Surrogate-model predictions

monoclinic HfO2, complex of substitutional Te on the O site and La at a site normally held by Hf at nearest-neighbour separation by ML-predicted HSE06 → binding energy of the pair in charge state -1 0.58 eV
zinc-blende ZnS (F-43m), single Cl atom replacing S as a nearest neighbour of As on the Zn sublattice by surrogate HSE06 → pair binding energy at total charge +2 -0.23 eV
hexagonal La2O3 (P-3m1), interstitial C atom directly beside the Cl-on-O substitution by ML-estimated HSE06 → binding energy (positive if they attract) (Cl_O(+1) + C_i(0) → Cl_O–C_i(+1)) 0.24 eV
diamond cubic Si (Fd-3m), interstitial Ni next to interstitial vanadium (V, which isn't a vacancy) by ML-estimated HSE06 → binding energy (positive if they attract) (Fermi level at the valence band's top) 0.19 eV
Hf0.5Zr0.5O2 in hafnia's polar orthorhombic form, with Hf and Zr in alternate (001) planes, Ag on Hf's site next to interstitial F by estimated HSE06 → binding energy at E_F = mid-gap 0.16 eV
wurtzite GaN (P63mc), nearest-neighbour configuration of substitutional P on the N site and Te on the N sublattice by surrogate HSE06 → binding energy (positive if they attract) (P_N(+1) + Te_N(+2) → P_N–Te_N(+3)) 0.67 eV
alpha-quartz SiO2, first-neighbour pair formed by a vacancy on the O sublattice and substitutional O on the Si site by ML-HSE06 → binding energy (positive if they attract) (O_Si(0) + v_O(0) → O_Si–v_O(0)) 3.38 eV
rutile SnO2, nearest-neighbor pair of Ga in place of one Sn atom and Be substituting for Sn by estimated HSE06 → complex binding energy, Be_Sn(0) + Ga_Sn(-1) → Be_Sn–Ga_Sn(-1) 0.63 eV
zinc-blende CdTe, nearest-neighbor pair of Sc replacing a Cd atom and substitutional Al on the Cd sublattice by ML-estimated HSE06 → binding energy for Al_Cd(+1) + Sc_Cd(+1) → Al_Cd–Sc_Cd(+2) -0.23 eV
crystalline InGaZnO4, with Ga and Zn ordered in rows, interstitial O with Sc occupying one In site as its nearest neighbour by surrogate HSE06 → binding energy for E_F pinned at the conduction band's bottom 0.27 eV
orthorhombic Si2N2O, complex of a single Co interstitial and an interstitial H atom at nearest-neighbour separation by surrogate HSE06 → binding energy (positive if they attract) (Co_i(+2) + H_i(+1) → Co_i–H_i(+3)) -1.35 eV
wurtzite AlN (P63mc), interstitial O atom with an extra O atom between lattice sites as its nearest neighbour by ML-estimated HSE06 → energy released by the reaction O_i(0) + O_i(0) → O_i–O_i(0) 0.89 eV
rhombohedral LaAlO3 (R-3c), substitutional Mg on the Al sublattice beside Cl on the O site by ML-estimated HSE06 → binding energy associated with Cl_O(+1) + Mg_Al(-1) → Cl_O–Mg_Al(0) 0.42 eV
beta-Ga2O3 (C2/m), indium substituting for gallium next to a tungsten atom occupying a gallium site by ML-estimated HSE06 → fixed-charge binding energy for In_Ga(0) + W_Ga(+3) → In_Ga–W_Ga(+3) -0.05 eV
zinc-blende GaP (F-43m), Zn in place of one Ga atom beside Sb substituting for Ga by ML-predicted HSE06 → binding energy for E_F pinned at the conduction band's bottom 0.12 eV
tungstenite (WS2) (P63/mmc), Ca on W's site next to Mg on W's site by surrogate HSE06 → Fermi-level-dependent binding energy at mid-gap 0.52 eV
alpha-Al2O3 (R-3c), P on O's site next to interstitial H by ML-predicted HSE06 → energy released by the reaction P_O(+5) + H_i(+1) → P_O–H_i(+6) -1.29 eV
zinc-blende InP, Ge_In substitutional defect and a single N interstitial side by side by surrogate HSE06 → charge-neutral pair binding energy 1.25 eV
HfSiO4 (I41/amd), single H interstitial immediately neighbouring one Cl atom in place of a host O atom by ML-predicted HSE06 → binding energy for E_F pinned at the valence band's top -0.09 eV
cubic BN, P at a N site next to S substituting for N by ML-predicted HSE06 → fixed-charge binding energy (q = +1) -0.3 eV
monoclinic ZrO2 (P21/c), complex of the Ti-on-Zr substitution and the Sn_Zr substitutional defect at nearest-neighbour separation by ML-estimated HSE06 → complex binding energy for total charge +2 0.03 eV
bixbyite In2O3, Si at an In site paired with Ti substituting for In by ML-predicted HSE06 → binding energy of the complex formed via Si_In(+1) + Ti_In(+1) → Si_In–Ti_In(+2) -0.03 eV
wurtzite ZnO, Zr_Zn substitutional defect next to Li occupying one Zn site by surrogate HSE06 → binding energy with the Fermi level at mid-gap 1.11 eV
zinc-blende SiGe (F-43m), Cu_i interstitial next to a Ge interstitial, an ordered alloy by ML-estimated HSE06 → binding energy of the pair in charge state -1 0.82 eV
C (Fd-3m), nearest-neighbour configuration of the Sn-on-C substitution and the Cl interstitial by ML-HSE06 → binding energy evaluated at the valence band's top 0.47 eV
bixbyite Sc2O3, Si on Sc's site next to interstitial Cl by ML-predicted HSE06 → binding energy (positive if they attract) (Si_Sc(+1) + Cl_i(+1) → Si_Sc–Cl_i(+2)) 0.54 eV
zinc-blende GaAs (F-43m), nearest-neighbor pair of Se on the As site and an Al_Ga substitution by ML-HSE06 → reaction energy gain for Al_Ga(0) + Se_As(+1) → Al_Ga–Se_As(+1) 0.03 eV
MgO (Fm-3m), Na in place of one Mg atom paired with interstitial K by estimated HSE06 → binding energy of the neutral pair 6.8 eV
germanium, Ga substituting for Ge next to a C atom at an interstitial site by surrogate HSE06 → binding energy with the Fermi level at the conduction band's bottom 0.31 eV
zinc-blende AlAs (F-43m), Ag on Al's site next to Ga on As's site by ML-HSE06 → binding energy (Fermi level at the valence band's top) 0.89 eV
litharge-type SnO, Fe on Sn's site next to N on O's site by ML-estimated HSE06 → binding energy at E_F = the conduction band's bottom 0.22 eV
alpha-quartz GeO2 (P3121), Li at a Ge site next to interstitial H by estimated HSE06 → binding energy (positive if they attract) (Li_Ge(-1) + H_i(+1) → Li_Ge–H_i(0)) 2.33 eV